Estimates for ideal, clean interfaces

At the ML-r²SCAN+rVV10 level, a cubic AuZn(100)/rhombohedral RbLaS2(10-14) junction (remark: this method failed a lab check: work of separation) shows a work of separation of 0.78 J/m². According to ML-r²SCAN+rVV10, a face-centered cubic Pt(110)/tetragonal YSi2(001) junction has a work of separation of 4.97 J/m². At the ML-r²SCAN+rVV10 level, an orthorhombic Ag2O3(010)/rhombohedral MgAl2Se4(0001) junction shows a work of separation of 0.61 J/m². According to ML-r²SCAN+rVV10, Cmcm LaRh(001) on Pm-3m NiAl(110) has a work of separation of 2.47 J/m². According to ML-r²SCAN+rVV10, a monoclinic Pt3Si(110)/cubic FeRh(100) junction has a work of separation of 4.33 J/m². According to ML-r²SCAN+rVV10, a hexagonal Ru(10-10)/cubic LaPt2(100) junction has a work of separation of 3.76 J/m². At the ML-r²SCAN+rVV10 level, a wurtz-stannite Cu2MgSiSe4(010)/cotunnite-type BaH2(001) junction shows a work of separation of 0.98 J/m². At the ML-r²SCAN+rVV10 level, an antifluorite Rh2P(110)/C15 PrPt2(110) junction shows a work of separation of 3.11 J/m². At the ML-r²SCAN+rVV10 level, Fm-3m ScSb(100) on Fm-3m NdSe(100) shows a work of separation of 1.44 J/m². According to ML-r²SCAN+rVV10, a hexagonal MgB2(10-11)/cubic PdCu3(111) junction has a work of separation of 3.1 J/m². At the ML-r²SCAN+rVV10 level, a face-centered cubic Au(100)/rhombohedral InGaZnO4(11-20) junction (remark: this method failed a lab check: work of separation) shows a work of separation of 1.1 J/m². According to ML-r²SCAN+rVV10, Fm-3m ScS(100) on F-43m GaP(110) (remark: this method failed a lab check: work of separation) has a work of separation of 1.01 J/m². At the ML-r²SCAN+rVV10 level, a B1 NdSb(100)/hexagonal AlB2(0001) junction shows a work of separation of 1.6 J/m². At the ML-r²SCAN+rVV10 level, Pmn21 TaIrTe4(001) on Pm-3n Nb3Pt(111) shows a work of separation of 2.06 J/m². At the ML-r²SCAN+rVV10 level, I41/amd Sn(100) on R3m KNO3(11-20) (remark: this method failed a lab check: work of separation) shows a work of separation of 0.29 J/m². According to ML-r²SCAN+rVV10, a tetragonal HfSiS(001)/cubic Ta3Al2C(100) junction has a work of separation of 1.69 J/m². According to ML-r²SCAN+rVV10, a tetragonal Sn(110)/rhombohedral Sr2NBr(10-14) junction (remark: this method failed a lab check: work of separation) has a work of separation of 0.87 J/m². At the ML-r²SCAN+rVV10 level, cubic perovskite-type SrMoO3(110) covered by Be(0001) (remark: this method has passed no lab check, and failed one on pairs that react) shows a work of separation of 2.15 J/m². According to ML-r²SCAN+rVV10, a bcc Cr(100)/cubic YIr2(110) junction has a work of separation of 4.21 J/m². According to ML-r²SCAN+rVV10, Cmcm HfSi2(010) on I41/a BaMoO4(001) (remark: this method failed a lab check: work of separation) has a work of separation of 1.47 J/m². According to ML-r²SCAN+rVV10, a monoclinic ZrTe3(001)/cubic ScSb(100) junction has a work of separation of 0.4 J/m². At the ML-r²SCAN+rVV10 level, a tetragonal CuGaTe2(110)/rhombohedral RbSmSe2(0001) junction shows a work of separation of 0.24 J/m². According to ML-r²SCAN+rVV10, Fm-3m Pd(110) on P63/mmc Nb2AlC(10-10) has a work of separation of 3.71 J/m². According to ML-r²SCAN+rVV10, a cubic SrTl(110)/cubic Rb3AuO(110) junction (remark: this method failed a lab check: work of separation) has a work of separation of 0.82 J/m². At the ML-r²SCAN+rVV10 level, a hexagonal Mg(0001)/α-GaGeTe(0001) junction (remark: this method failed a lab check: work of separation) shows a work of separation of 0.27 J/m². At the ML-r²SCAN+rVV10 level, a cubic HfC(100)/tetragonal MgSiAs2(110) junction (remark: this method failed a lab check: work of separation) shows a work of separation of 1.4 J/m². At the ML-r²SCAN+rVV10 level, Ti-terminated Mn5Si3-type Ti5Si3(0001) covered by La(111) (remark: this method has passed no lab check, and failed one on pairs that react) shows a work of separation of 2.47 J/m². According to ML-r²SCAN+rVV10, Pnma CaZrO3(100) on R-3m Ba3V2O8(01-12) has a work of separation of 1.16 J/m². At the ML-r²SCAN+rVV10 level, Pm-3m VTc(100) on Pnnm CuSe2(010) shows a work of separation of 3.8 J/m². According to ML-r²SCAN+rVV10, Fm-3m Cu(100) on Pm-3m LaAlO3(100) (remark: this method failed a lab check: work of separation) has a work of separation of 1.31 J/m². According to ML-r²SCAN+rVV10, Ccce AuSn4(001) on P63/mmc BN(0001) (remark: this method failed a lab check: work of separation) has a work of separation of 0.3 J/m². At the ML-r²SCAN+rVV10 level, an orthorhombic Ni2Si(001)/ε-ZnO2H2(001) junction (remark: this method failed a lab check: work of separation) shows a work of separation of 1.51 J/m².